ML-r²SCAN predicts that a neutral Al-site vacancy (V_Al) in Au2Zn2Al (Cmc2_1) has a change in net magnetic moment per vacancy of 0.000 μ_B.
ML-r2SCAN+rVV10 gives ZnSnSbP (I2_12_12_1) (evaluated at temperature T = 300 K) a κph with boundary scattering for 100 nm grains of 5.2 W m-1 K-1.
ML-r²SCAN gives Li2Ti6Ir3Au5 (P4/mmm) a longitudinal sound velocity vL of 4.20 km s⁻¹.
ML-r²SCAN gives PbGa2O4(100) (Fd-3m) an estimated Eg(surface) of 2.71 eV.
ML-r2SCAN+rVV10 with HSE06 band edges predicts that an Ag3PO4(100) (P-43n)/BeSe(100) (F-43m) junction, fit 2 has a conduction-band edge of Ag3PO4 above that of BeSe of -2.36 eV.
ML-r2SCAN+rVV10 gives K4SrI6 (R-3c) an average volume per atom of 42.8 Å³/atom.
ML-r²SCAN predicts that ZnIr5 (Amm2) has a ρλ along the worst axis of 14.1 ×10⁻¹⁶ Ω m².
ML-r²SCAN predicts that Y2VRuC2 (Pmmm) has a spin polarization ratio at the Fermi energy (absolute value) of 1.0 %.